# Neural-network predictions for possibly hypothetical materials

ML-r2SCAN predicts that largely disordered BeTa/amorphous alumina, interfacial oxygen 7 nm⁻² (remark: a learned potential made the glass; this method failed a lab check) has a Φm,eff of 3.9 eV.

ML-r2SCAN gives HfTi/amorphous silica (remark: a learned potential made the glass; this method failed a lab check) a Φm,eff of 3.7 eV.

ML-r2SCAN predicts that crystalline Hf3YN4 on amorphous HfO2 (remark: a learned potential made the glass; this method failed a lab check) has a Φm,eff of 3.4 eV.

ML-r2SCAN predicts that crystalline Ir3Ru/amorphous silica (remark: a learned potential made the glass; this method failed a lab check) has a Φm,eff of 5.0 eV.

ML-r2SCAN predicts that zirconium monosilicide/amorphous silica (remark: a learned potential made the glass; this method failed a lab check) has a Φm,eff of 3.8 eV.

ML-r2SCAN gives SiSb/amorphous alumina (remark: a learned potential made the glass; this method failed a lab check) a Φm,eff of 4.2 eV.

ML-r2SCAN gives crystalline Hf3YC4/amorphous zirconia, interfacial oxygen 4.5 nm⁻² (remark: a learned potential made the glass; this method failed a lab check) a Φm,eff of 3.5 eV.

ML-r2SCAN predicts that Ta3Ca on amorphous Al2O3 (remark: a learned potential made the glass; this method failed a lab check) has a Φm,eff of 3.3 eV.

ML-r2SCAN gives TaNi/amorphous hafnium oxide (remark: a learned potential made the glass; this method failed a lab check) a Φm,eff of 3.9 eV.

ML-r2SCAN gives Y3Zr/amorphous hafnium oxide (remark: a learned potential made the glass; this method failed a lab check) a Φm,eff of 3.3 eV.

ML-r2SCAN predicts that crystalline Nb3CdN4 on amorphous Al2O3 (remark: a learned potential made the glass; this method failed a lab check) has a Φm,eff of 4.2 eV.

ML-r2SCAN gives Pt3Zn on amorphous ZrO2 (remark: a learned potential made the glass; this method failed a lab check) a Φm,eff of 4.8 eV.

ML-r2SCAN gives CoRe/amorphous zirconia (remark: a learned potential made the glass; this method failed a lab check) a Φm,eff of 4.4 eV.

ML-r2SCAN gives crystalline HfTaN2 on amorphous Al2O3 with 4.5 O/nm² between them (remark: a learned potential made the glass; this method failed a lab check) a Φm,eff of 4.5 eV.

ML-r2SCAN predicts that Tc3Sc/amorphous alumina, interfacial oxygen 7 nm⁻² (remark: a learned potential made the glass; this method failed a lab check) has a Φm,eff of 4.2 eV.

ML-r2SCAN gives Ti3Ca/amorphous hafnium oxide, interfacial oxygen 4.5 nm⁻² (remark: a learned potential made the glass; this method failed a lab check) a Φm,eff of 3.3 eV.

ML-r2SCAN gives crystalline MoZrN2/amorphous hafnium silicate (remark: a learned potential made the glass; this method failed a lab check) a Φm,eff of 3.8 eV.

ML-r2SCAN predicts that crystalline MoTc on amorphous ZrO2 (remark: a learned potential made the glass; this method failed a lab check) has a Φm,eff of 4.1 eV.

ML-r2SCAN predicts that Zn3Ta on amorphous SiO2 (remark: a learned potential made the glass; this method failed a lab check) has a Φm,eff of 4.0 eV.

ML-r2SCAN predicts that crystalline Al3W/amorphous zirconia (remark: a learned potential made the glass; this method failed a lab check) has a Φm,eff of 3.7 eV.

ML-r2SCAN gives IrOs/amorphous hafnium oxide, interfacial oxygen 2 nm⁻² (remark: a learned potential made the glass; this method failed a lab check) a Φm,eff of 4.9 eV.

ML-r2SCAN predicts that LaCa/amorphous hafnium oxide (remark: a learned potential made the glass; this method failed a lab check) has a Φm,eff of 3.2 eV.

ML-r2SCAN predicts that Ta3Fe on amorphous ZrO2 (remark: a learned potential made the glass; this method failed a lab check) has a Φm,eff of 3.9 eV.

ML-r2SCAN gives crystalline PdZn on amorphous HfSiO4 with 2 O/nm² between them (remark: a learned potential made the glass; this method failed a lab check) a Φm,eff of 5.3 eV.